Ti3Pd5 on AlGaN2(000-1) by ML-r²SCAN -> specific interface energy γ$_i$ 0.74 J/m^2
Sm$_3$AlS$_6$ [Cmc2$_1$], S-on-Al antisite defect by ML-HSE06 (remark: further charges may be stable; 4f levels left out) -> trap level E$_t$ − E$_v$ (-/0) 1.21 eV
Y$_3$Fe$_6$CoNi$_2$ [R$\bar{3}$m] by ML-r²SCAN -> free-carrier plasma frequency 2.99 eV
Y4Te3Se [Cmmm], (010) surface by ML-r2SCAN+rVV10 -> surface energy 0.58 J/m^2
Co$_2$Si(100) (Pnma)/CaH$_2$(111) (Fm$\bar{3}$m) by ML-r2SCAN+rVV10 with HSE06 band edges (remark: this method failed a lab check) -> Φ$_{Bn}$ 1.09 eV
spinel iron orthotitanate [Fd$\bar{3}$m], (110) surface by ML-r2SCAN+U -> IP 4.74 eV
BeCN$_2$ [I$\bar{4}$2d], Li-for-Be substitution by ML-HSE06 (remark: further charges may be stable) -> trap level E$_t$ − E$_v$ (-/0) 0.69 eV
La(111) (Fm$\bar{3}$m) on a MgCu$_2$(100) (Fd$\bar{3}$m) substrate by ML-r2SCAN+rVV10 (remark: this method failed a lab check) -> work of separation W$_{sep}$ 2.45 J/m^2